Surrogate-model predictions

trigonal La2O3 (0001) covered by cementite-type Cr3C (010) by ML-estimated r2SCAN+rVV10 (remark: this method failed a lab check: work of separation) => W_sep 2.48 J/m²
tetragonal CsAuCl3 (001) covered by tetragonal Mn2Au (001) by ML-estimated r2SCAN+rVV10 (remark: this method failed a lab check: work of separation) => W_sep 1.21 J/m²
hexagonal MgB2 (10-11) covered by cubic TaC (100) by ML-estimated r2SCAN+rVV10 => W_sep 2.06 J/m²
Li (110)/β-NaFeO2-structured LiGaO2 (100) interface by ML-estimated r2SCAN+rVV10 (remark: this method failed a lab check: a work of adhesion's change between two substrates) => W_sep 2.15 J/m²
V(110) on OsO2(101) (rutile structure) by ML-estimated r2SCAN+rVV10 (remark: this method has passed no lab check, and failed one on pairs that react) => W_sep 5.8 J/m²
P63/mmc Os(10-11) on C2/m Hf2Te(100) by ML-estimated r2SCAN+rVV10 => W_sep 3.72 J/m²
cubic YZn (111) covered by cubic FeNi3 (111) by ML-estimated r2SCAN+rVV10 => W_sep 3.35 J/m²
R3m NiS(11-20) on P63/mmc MoTe2(0001) by ML-estimated r2SCAN+rVV10 (remark: this method failed a lab check: work of separation) => W_sep 0.42 J/m²